Estimates for ideal, clean interfaces

| formula | method | ideal work of separation [J m-2] |
|---|---|---|
| rhombohedral KTbS2 (0001) on α-Mg3Sb2 (0001) | ML-predicted r2SCAN+rVV10 | 0.57 |